Estimated by a model fitted to DFT

surrogate r2SCAN+rVV10 predicts that Ho2O2Se (0001) with a PtSn (10-10) overlayer (remark: this method failed a lab check: work of separation) has a work per unit area to separate the interface into two free surfaces of 0.6 J/m^2.
surrogate r2SCAN+rVV10 predicts that TbZn (110) with a Ni3Si (100) overlayer has a work per unit area to separate the interface into two free surfaces of 3.8 J/m^2.